However they are worded, all statements below give machine-learned estimates of the named method's results, not calculations or measurements. Some random noise has been added.

We report the estimated DFT (r2SCAN) relaxed work of separation (impurity left on the energetically preferred surface) for the Ru(0001)/La2SiO5(-101) (X1 oxyorthosilicate structure) boundary decorated with 9.7 P atoms per square nanometre (remark: not checked against measurements) as about 0.46 J/m².
Estimated neutral-interstitial binding energy for a single B4V defect in diamond cubic Si (Fd-3m) with interstitial F attached (estimated hybrid DFT (HSE06)): 3.0 eV.
If you need the complex binding energy (neutral pair from neutral constituents, positive means attraction) for the Ge–Re complex (GeSi–ReSi) in silicon (Si), estimated hybrid DFT (HSE06) gives 0.0 eV.
Density functional theory with estimated hybrid DFT (HSE06) puts the Eb for neutral pair from neutral constituents (positive means attraction) for the Co–W complex (Co_Si–W_Si) in Si at 1.4 eV.
Property: interfacial segregation energy (energy at the preferred interface site, taking the semiconductor interior as zero); system: a single N interstitial at the interface of Hf on Ge(110) (remark: an idealized interface); estimated DFT (r2SCAN) value: -3.05 eV.
For the relaxed separation energy per unit area of Ag(111) deposited over Ti at a dose of 3.5e14 cm^-2 on W2C(101) (ζ-Fe2N structure) (remark: this method has passed no lab check, and failed one on pairs that react), estimated r²SCAN+rVV10 yields 2.7 J/m².
Note on Zn(0001) in contact with Ti-terminated Ti2AlC(0001) (211 MAX structure) across an interface containing a sheet density of 8.9e14 Cl atoms per cm² (remark: this method has passed no lab check, and failed one on pairs that react): relaxed separation work with estimated r²SCAN+rVV10 is 0.5 J/m².
For Ag(001)/CdF2(111) (fluorite structure) with O at an areal density of 2.0 nm^-2 between film and substrate (remark: this method failed a lab check: a work of adhesion's change between two substrates), the relaxed work of separation (cost per unit area of detaching the film, with the impurity on the more favourable face) at the estimated r²SCAN+rVV10 level of theory is about 1.05 J/m².
Result for a layer of Bi(0001) on a substrate of TiSi(210) (FeB structure) with 7.6e14 atoms/cm² of Mn sandwiched between them (remark: not checked against measurements), estimated DFT (r2SCAN) level, work of adhesion (energy per area to part the interface into relaxed surfaces, leaving the impurity where the energy is lower): 2.0 J/m².
The pairing energy for neutral defects (positive = bound) for C replacing Si adjacent to Mg replacing Si (C$_{Si}$–Mg$_{Si}$) in zinc-blende Si$_{0.5}$Ge$_{0.5}$ (an ordered alloy), according to estimated hybrid DFT (HSE06), is 0.30 eV.
For an Au interstitial next to a Pd atom occupying a W lattice site in 2H-tungsten disulphide, the binding energy of the complex for neutral pair from neutral constituents (positive means attraction) at the estimated hybrid DFT (HSE06) level of theory is 1.5 eV.
For the Pd interstitial at the plane of contact between EuSi2 and SiGe(100) (remark: an idealized interface), estimated DFT (r2SCAN) gives the interfacial segregation energy as -2.0 eV.
For reference, the estimated hybrid DFT (HSE06) association energy for neutral defects (positive = bound) for the O_i–V_In complex in ZB indium monophosphide is 1.9 eV.
In the estimated DFT (r2SCAN) description of Se on a host lattice site at the interface between LaTe and SiGe(100) (remark: an idealized interface), the best-site segregation energy is about -1.6 eV.
